Estimates for ideal, clean interfaces

I4/mcm Nb5Si3(110) on I-42d CuInTe2(110); surrogate r2SCAN+rVV10 (remark: this method failed a lab check: work of separation); work of separation W$_{sep}$ 2.41 J/m^2
monoclinic HgCdO$_{2}$(100)/orthorhombic RuSb$_{2}$(101) interface; surrogate r2SCAN+rVV10; work of separation W$_{sep}$ 1.41 J/m^2
tetragonal WB(112)/tetragonal InGaP$_{2}$(100) [zincblende (110)] interface; surrogate r2SCAN+rVV10 (remark: this method failed a lab check: work of separation); work of separation W$_{sep}$ 1.74 J/m^2
AgMg(110) deposited on TaSi$_{2}$(10$\bar{1}$1) (C40 structure); surrogate r2SCAN+rVV10 (remark: this method has passed no lab check, and failed one on pairs that react); work of separation W$_{sep}$ 2.21 J/m^2
Pm-3m YPd3(111) on Pnma SrCO3(001); surrogate r2SCAN+rVV10 (remark: this method failed a lab check: work of separation); work of separation W$_{sep}$ 1.17 J/m^2
Ta(110) deposited on Ta-terminated Ta$_{2}$AlC(0001) (211 MAX structure); surrogate r2SCAN+rVV10 (remark: this method has passed no lab check, and failed one on pairs that react); work of separation W$_{sep}$ 5.68 J/m^2
P63/mmc TaS2(0001) on R-3m PdCoO2(01-15); surrogate r2SCAN+rVV10; work of separation W$_{sep}$ 1.36 J/m^2
I4/mmm Tb2O2Te(103) on F-43m TiNiSn(110); surrogate r2SCAN+rVV10; work of separation W$_{sep}$ 1.55 J/m^2
Hf(0001) deposited on BaWO$_{4}$(001) (scheelite structure); surrogate r2SCAN+rVV10 (remark: this method failed a lab check: a work of adhesion's change between two substrates); work of separation W$_{sep}$ 2.01 J/m^2
monoclinic TiO(001)/orthorhombic Sr$_{2}$Ge(010) interface; surrogate r2SCAN+rVV10 (remark: this method failed a lab check: work of separation); work of separation W$_{sep}$ 1.51 J/m^2
fcc Au(111)/tetragonal AgLaOS(001) interface; surrogate r2SCAN+rVV10 (remark: this method failed a lab check: work of separation); work of separation W$_{sep}$ 1.48 J/m^2
P6/mmm MgB₂(101̄0)/Fm3̄m Rb₂PtCl₆(111) interface; surrogate r2SCAN+rVV10 (remark: this method failed a lab check: work of separation); work of separation W$_{sep}$ 1.28 J/m^2
P63/mmc VP(10-10) on Pm-3m HfRu(110); surrogate r2SCAN+rVV10; work of separation W$_{sep}$ 3.52 J/m^2
Cd(0001) deposited on YAlO$_{3}$(010) (orthorhombic perovskite structure); surrogate r2SCAN+rVV10 (remark: this method failed a lab check: a work of adhesion's change between two substrates); work of separation W$_{sep}$ 1.21 J/m^2
orthorhombic Ti$_{3}$B$_{4}$(001)/cubic GaN(110) interface; surrogate r2SCAN+rVV10 (remark: this method failed a lab check: work of separation); work of separation W$_{sep}$ 3.4 J/m^2
hexagonal ZrB$_{2}$(0001)/rhombohedral Bi$_{2}$Se$_{3}$(0001) interface; surrogate r2SCAN+rVV10 (remark: this method failed a lab check: work of separation); work of separation W$_{sep}$ 2.83 J/m^2